These calculated values have been blurred a little, so none is exact

HfO2 (P21/c), Mo migration by the interstitial mechanism, monoclinic, charge +2, unpaired electrons: 2 / approximate HSE / migration barrier E_m in the [1 0 1] direction 3.07 eV
Al2O3 (R-3c), Ga migration by the interstitial mechanism, corundum, charge +1 / approximate r²SCAN / migration barrier in all three dimensions 1.65 eV
α-quartz SiO2, vacancy on the oxygen sublattice adjacent to a vacancy on the oxygen sublattice / approximate HSE (remark: v_O–v_O(+2) may not be converged) / binding energy of the complex (V_{O}⁰ + V_{O}²⁺ ⇌ (V_{O}-V_{O})²⁺, isolated defects minus complex) 0.85 eV
GaN, vacancy on the gallium sublattice adjacent to a boron-on-gallium substitution / approximate HSE (remark: B_Ga–v_Ga can rearrange into a lower defect) / binding energy of the complex (E_F at midgap, isolated defects minus complex) 0.52 eV